At the ML-r2SCAN+rVV10 level, Cs2ZnTe2 (Ibam) shows a cohesive energy of 2.72 eV/atom.

According to ML-r2SCAN+rVV10, Tm2Bi4Se9 (P21212) has a cohesive energy of 3.90 eV/atom.

At the ML-r2SCAN level, Ca6Mn3ZnNiAu6 (Cmmm) shows a cohesive energy of 3.44 eV/atom.

At the ML-r2SCAN+rVV10 level, SIr2O7 (Immm) shows a cohesive energy of 4.63 eV/atom.

At the ML-r2SCAN+rVV10 level, NiTh6O12 (R-3) shows a cohesive energy of 7.72 eV/atom.

According to ML-r2SCAN, Sc6Hf4C8Bi (P21/m) has a cohesive energy of 6.80 eV/atom.

At the ML-r2SCAN level, Ag5I2F3 (C2/m) shows a cohesive energy of 2.76 eV/atom.

According to ML-r2SCAN+rVV10, C12H16ScZr2O8 (C2/m) has a cohesive energy of 5.23 eV/atom.

According to ML-r2SCAN, K2MgF8 (P21/c) has a cohesive energy of 2.94 eV/atom.

At the ML-r2SCAN+rVV10 level, Ba4As2Se (Fd-3m) shows a cohesive energy of 4.07 eV/atom.

According to ML-r2SCAN+rVV10, FrAg4Cl7 (Immm) has a cohesive energy of 2.87 eV/atom.

According to ML-r2SCAN, Bi4O4TeBr2 (I4/mmm) has a cohesive energy of 3.41 eV/atom.

According to ML-r2SCAN+rVV10, MgIBr (C2/m) has a cohesive energy of 3.02 eV/atom.

At the ML-r2SCAN+rVV10 level, RhSn3F3 (R3m) shows a cohesive energy of 4.36 eV/atom.

According to ML-r2SCAN, BaCo2Ga5 (Immm) has a cohesive energy of 3.47 eV/atom.

According to ML-r2SCAN, ordered MgSn1.5Ge1.5Ir4 (Pmmm) has a cohesive energy of 5.39 eV/atom.

According to ML-r2SCAN, Sc3Co3Ge2Si (P-62m) has a cohesive energy of 4.97 eV/atom.

According to ML-r2SCAN, SrAg7Rh3Au (P3) has a cohesive energy of 3.47 eV/atom.

According to ML-r2SCAN, Y4GaTe3 (Cmcm) has a cohesive energy of 4.67 eV/atom.

At the ML-r2SCAN level, Si2Se3 (C2) shows a cohesive energy of 3.84 eV/atom.

According to ML-r2SCAN, RhCu9Al8 (R-3m) has a cohesive energy of 4.15 eV/atom.

According to ML-r2SCAN+rVV10, ordered MgTe0.5S0.5 (P63/mmc) has a cohesive energy of 3.56 eV/atom.

At the ML-r2SCAN level, Ta2CrRh (P4/mmm) shows a cohesive energy of 6.47 eV/atom.

According to ML-r2SCAN, Sr2SiB2O7 (P-421m) has a cohesive energy of 6.43 eV/atom.

According to ML-r2SCAN, AgTaRu (P4/nmm) has a cohesive energy of 5.89 eV/atom.

At the ML-r2SCAN level, Sr4Pd4Sn3 (C2/c) shows a cohesive energy of 3.80 eV/atom.

According to ML-r2SCAN, Nb2In3As (I-4m2) has a cohesive energy of 3.96 eV/atom.

At the ML-r2SCAN level, Ta5Ti10S6O9 (Pm) shows a cohesive energy of 6.43 eV/atom.

According to ML-r2SCAN, NiCu2P (R3m) has a cohesive energy of 4.10 eV/atom.

At the ML-r2SCAN level, ZrScCu4Rh4W6 (I-43m) shows a cohesive energy of 6.12 eV/atom.

According to ML-r2SCAN, Zr2Ti4C3S3 (C2/c) has a cohesive energy of 6.59 eV/atom.

According to ML-r2SCAN, Ca2ZnCu (Cmcm) has a cohesive energy of 2.52 eV/atom.